YAu4Zn6 in P-6m2, (10-11) surface by ML-r²SCAN → WF 4.13 eV
junction between InAs<sub>0.4375</sub>P<sub>0.5625</sub> and InAs, strained to GaP (001) by ML-HSE06 with spin–orbit coupling (remark: this method failed a lab check) → barrier height for electrons going from the first layer to the second layer -0.27 eV
Ga3 Sn1 Ti12 in Pmmm by ML-r²SCAN → formation energy -0.32 eV atom⁻¹
S1 Se3 Sn2 in Pm by ML-r2SCAN+rVV10 → hole effective mass m<sub>h</sub>* 0.73 m_e
Bi(0001) on top of NaCl(110) by ML-r2SCAN+rVV10 with HSE06 band edges → Schottky barrier Φ<sub>n</sub> 3.11 eV
Ag2 O4 Si1 Zn1 in Pc, (101) surface by ML-r2SCAN+rVV10 → ionization potential (IP) 5.81 eV
Au4 Ca2 Mg3 in P2<sub>1</sub>/c by ML-r2SCAN-L → formation energy -0.70 eV atom⁻¹
Al2 Be1 In1 N5 Si1 in Cc, (010) surface by ML-r²SCAN → ionization potential (IP) 5.31 eV
La<sub>0.42</sub>Si<sub>0.27</sub>Sr<sub>0.25</sub>Y<sub>0.06</sub>O<sub>1.51</sub> glass by ML-r2SCAN+rVV10 (remark: a learned potential made the glass) → Young's modulus 71 GPa
Fe2TaAl in P3m1, (10-13) surface by ML-r²SCAN → surface energy 2.59 J/m2
BaTl2(SeO3)4 in P-1, Ba migration by the vacancy mechanism, charge: 2, path: the easiest by ML-HSE06 on a learned potential's paths → activation barrier for hopping 1.29 eV
lead metaniobate (PbNb<sub>2</sub>O<sub>6</sub>) in C2/c, Cl<sub>O</sub> defect by ML-HSE (remark: further charges may be stable) → acceptor level (0/-1) above E<sub>v</sub> 3.20 eV
Br1 Cl2 I1 K2 Sn1 in P2<sub>1</sub> by ML-r2SCAN+rVV10 → hole effective mass m<sub>h</sub>* 0.54 m_e
bcc vanadium, dilute Ir dopant by ML-r²SCAN → heat of solution with respect to the pure elemental solute -2.18 eV
YSn3 on AlGaAs2(001) by ML-r²SCAN → interface energy E<sub>int</sub> 0.02 J/m2
Ba5 Mn3 in Im-3m, neutral V<sub>Ba</sub> defect, under barium-rich conditions by ML-r²SCAN → energy of formation 0.84 eV